Estimated by a model fitted to DFT

BN (F-43m), phosphorus replacing boron paired with lanthanum replacing boron; ML-predicted hybrid DFT (HSE06) (remark: shallow levels aren't counted); transition level above valence band (+2/0): 4.23 eV
3C-SiC, diffusion of the Nb_Si-V_Si complex, q=-1; estimated DFT (r2SCAN); migration barrier: 4.42 eV
β-Ga2O3 (C2/m), Cl on O's site next to P on O's site; estimated hybrid DFT (HSE06); binding energy (positive if they attract) (Cl_O(+1) + P_O(+4) → Cl_O–P_O(+5)): -0.87 eV
wurtzite GaN (P63mc), vacancy of Ga next to interstitial O; ML-hybrid DFT (HSE06) (remark: shallow levels aren't counted); transition level above valence band (-1/-2): 2.36 eV
corundum (Al2O3), yttrium replacing aluminum paired with iron replacing aluminum; ML-estimated hybrid DFT (HSE06) (remark: shallow levels aren't counted); transition level above valence band (+1/0): 1.27 eV
HfZrO4 (Pc), C on Hf's site next to La on Zr's site, an ordered alloy; ML-predicted hybrid DFT (HSE06) (remark: shallow levels aren't counted); transition level above valence band (+1/0): 0.92 eV
α-quartz SiO2, zirconium replacing silicon paired with beryllium replacing silicon; ML-predicted hybrid DFT (HSE06); binding energy (positive if they attract) (between neutral defects): 1.2 eV
bixbyite In2O3 (Ia-3), C on In's site next to a vacancy of In; estimated hybrid DFT (HSE06) (remark: shallow levels aren't counted); transition level above valence band (0/-2): 1.84 eV
ZnTe (F-43m), Be on Zn's site next to interstitial H; ML-hybrid DFT (HSE06) (remark: shallow levels aren't counted); transition level above valence band (+1/-1): 1.13 eV
AlAs, nitrogen diffusing interstitially, q=-2; ML-estimated DFT (r2SCAN); migration barrier: 1.53 eV
GaAs, nitrogen replacing arsenic paired with germanium replacing gallium; ML-predicted hybrid DFT (HSE06); binding energy (positive if they attract) (Fermi level at the valence band's top): -0.2 eV
rhombohedral LaAlO3 (R-3c), chromium interstitial paired with scandium replacing aluminum; ML-estimated hybrid DFT (HSE06) (remark: shallow levels aren't counted); transition level above valence band (+2/+1): 2.66 eV
monoclinic ZrO2, carbon interstitial paired with a zirconium vacancy; surrogate hybrid DFT (HSE06); binding energy (positive if they attract) (between neutral defects): 9.54 eV
Ge, nitrogen interstitial paired with phosphorus on a lattice site; estimated hybrid DFT (HSE06) (remark: shallow levels aren't counted); transition level above valence band (+1/0): 0.05 eV
fluorite-type CaF2, scandium diffusing interstitially, q=+1; estimated DFT (r2SCAN); migration barrier: 1.89 eV
2H-WSe2, oxygen interstitial paired with a fluorine interstitial; ML-predicted hybrid DFT (HSE06); binding energy (positive if they attract) (F_i(-1) + O_i(0) + h⁺ → F_i–O_i(0)): 0.36 eV
cubic Y2O3 (Ia-3), cobalt interstitial paired with fluorine replacing oxygen; ML-predicted hybrid DFT (HSE06) (remark: shallow levels aren't counted); transition level below conduction band (-1/-2): 0.24 eV
Cu2O (Pn-3m), silicon replacing copper paired with gallium replacing copper; surrogate hybrid DFT (HSE06) (remark: shallow levels aren't counted); transition level above valence band (+1/0): 1.46 eV
anatase TiO2 (I4_1/amd), tellurium replacing oxygen paired with fluorine replacing oxygen; ML-hybrid DFT (HSE06); binding energy (positive if they attract) (F_O(+1) + Te_O(+6) → F_O–Te_O(+7)): -0.31 eV
Si, iron interstitial paired with tellurium on a lattice site; ML-estimated hybrid DFT (HSE06); binding energy (positive if they attract) (Fermi level at the conduction band's bottom): 0.43 eV
MgO, germanium replacing magnesium paired with fluorine replacing oxygen; surrogate hybrid DFT (HSE06); binding energy (positive if they attract) (between neutral defects): 1.47 eV
o-HfO2 (Pca2_1), scandium replacing hafnium paired with copper replacing hafnium; ML-predicted hybrid DFT (HSE06) (remark: shallow levels aren't counted); transition level above valence band (-1/-2): 1.43 eV
AlN, manganese interstitial paired with lanthanum replacing aluminum; ML-estimated hybrid DFT (HSE06) (remark: shallow levels aren't counted); transition level above valence band (+3/+2): 0.78 eV
cubic Sc2O3 (Ia-3), Na on Sc's site next to Zn on Sc's site; ML-predicted hybrid DFT (HSE06) (remark: shallow levels aren't counted); transition level above valence band (-1/-2): 1.65 eV